Surrogate-model predictions

## Pm-3m LuMg(110) on I4/mmm In(001)
ML-predicted r2SCAN+rVV10 results
work of separation: 1.96 J/m²

## film of BaAu2P4(011) on PbTi3O7(001)
ML-predicted r2SCAN+rVV10 results
work of separation: 0.97 J/m²